Machine-learning estimates, not calculations

With ML-predicted r2SCAN+rVV10, we obtain for tetragonal BaHI (001) with a NaCl-type TbN (100) overlayer a work of separation of 0.27 J/m².

With ML-predicted r2SCAN+rVV10, we obtain for hexagonal BeO (10-10) with a cubic CdS (110) overlayer a work of separation of 0.42 J/m².

Calculations on hexagonal Hf5Ge3 (0001) with a hexagonal Tm (0001) overlayer with ML-predicted r2SCAN+rVV10 yield a work of separation of 3.02 J/m².

With ML-predicted r2SCAN+rVV10, we obtain for P4/mmm TiAl(101) on P6/mmm LaCu2(10-11) a work of separation of 2.49 J/m².

With ML-predicted r2SCAN+rVV10, we obtain for P63/mmc NiAs(10-10) on Fd-3m YNi2(110) a work of separation of 3.2 J/m².

With ML-predicted r2SCAN+rVV10, we obtain for cubic ScAl3 (110) with a TaN (10-10) [P-6m2] overlayer a work of separation of 2.63 J/m².

Calculations on Fm-3m Pt(100) on F-43m CuCl(110) with ML-predicted r2SCAN+rVV10 (remark: this method failed a lab check: work of separation) yield a work of separation of 1.57 J/m².

Calculations on monoclinic CuAl (11-2) with a cubic RuAl (100) overlayer with ML-predicted r2SCAN+rVV10 yield a work of separation of 5.37 J/m².

With ML-predicted r2SCAN+rVV10, we obtain for Fd-3m MgCu2(111) on Fm-3m Ag(111) a work of separation of 2.62 J/m².

Calculations on tetragonal Th2N2Te (103) with a cubic ZrRu (110) overlayer with ML-predicted r2SCAN+rVV10 (remark: this method failed a lab check: work of separation) yield a work of separation of 2.14 J/m².

Calculations on α-Co2Si (100) with a cubic YZn (110) overlayer with ML-predicted r2SCAN+rVV10 yield a work of separation of 3.85 J/m².

Calculations on α-CaF2 (110) with a Cu3Au-type VIr3 (100) overlayer with ML-predicted r2SCAN+rVV10 (remark: this method failed a lab check: work of separation) yield a work of separation of 1.02 J/m².